{"compound": "AgAlSeS", "space_group": "Cc, #9", "method": "ML-HSE06+D3", "predicted band gap [eV]": 2.76}
{"compound": "HfTa₇In₄Fe₁₆Cu₄", "space_group": "C2/m, #12", "method": "ML-HSE06", "predicted band gap [eV]": 0.00}
{"compound": "ordered BiTe₀.₅Se₂.₅", "space_group": "Cmcm, #63", "method": "ML-HSE06", "predicted band gap [eV]": 0.28}
{"compound": "CaHg₃Se₄", "space_group": "P-43m, #215", "method": "ML-HSE06", "predicted band gap [eV]": 0.86}
{"compound": "Hf₂Fe₂NiBrN₄", "space_group": "P4/mmm, #123", "method": "ML-HSE06", "predicted band gap [eV]": 0.00}
{"compound": "Na₂Rh₂SnO₆", "space_group": "C2/m, #12", "method": "ML-HSE06", "predicted band gap [eV]": 3.60}
{"compound": "NaIn2AgF12", "space_group": "Cmm2", "method": "ML-HSE06", "predicted band gap [eV]": 2.72}
{"compound": "ZnInAlO4", "space_group": "Cmcm", "method": "ML-HSE06", "predicted band gap [eV]": 3.27}
{"compound": "RbLaAuBi", "space_group": "P2₁/m, #11", "method": "ML-HSE06", "predicted band gap [eV]": 0.65}
{"compound": "SiNi₂B₄Pt₃Rh₂", "space_group": "P4/mmm, #123", "method": "ML-HSE06", "predicted band gap [eV]": 0.00}
{"compound": "Rb₄MnV₂Cl₁₀F₅", "space_group": "R-3m, #166", "method": "ML-HSE06", "predicted band gap [eV]": 1.58}
{"compound": "V₈Nb₃SbO₂₆", "space_group": "P1, #1", "method": "ML-HSE06", "predicted band gap [eV]": 2.12}
{"compound": "AuP2", "space_group": "P21/c", "method": "ML-G0W0 with spin-orbit coupling", "predicted band gap [eV]": 0.76}
{"compound": "NaLiAs4H6O14", "space_group": "P-1", "method": "ML-HSE06 with spin-orbit coupling", "predicted band gap [eV]": 5.70}
{"compound": "Ca₂AuF₆", "space_group": "Cmce, #64", "method": "ML-HSE06", "predicted band gap [eV]": 3.21}
{"compound": "Na₆CaBr₈", "space_group": "Fm-3m, #225", "method": "ML-HSE06", "predicted band gap [eV]": 5.69}
{"compound": "Li4Ca(BO3)2", "space_group": "Pnnm", "method": "ML-HSE06", "predicted band gap [eV]": 6.61}
{"compound": "Sr24W7TeO48", "space_group": "Fm-3m", "method": "ML-HSE06", "predicted band gap [eV]": 4.13}
{"compound": "Sc7LaO12", "space_group": "I212121", "method": "ML-HSE06", "predicted band gap [eV]": 5.49}
{"compound": "HgRhAuSe2S2", "space_group": "P1", "method": "ML-HSE06", "predicted band gap [eV]": 0.93}
{"compound": "AuGe₁₆F₃₁", "space_group": "P1, #1", "method": "ML-HSE06", "predicted band gap [eV]": 3.36}
{"compound": "NiRh5S8", "space_group": "F-43m", "method": "ML-HSE06", "predicted band gap [eV]": 0.00}
{"compound": "C₁₀H₁₀Br₄I₂N₂O₂U", "space_group": "P-1, #2", "method": "ML-HSE06", "predicted band gap [eV]": 3.18}
{"compound": "Zr₈NiSi₇O₃₂", "space_group": "I-4, #82", "method": "ML-PBE0", "predicted band gap [eV]": 2.87}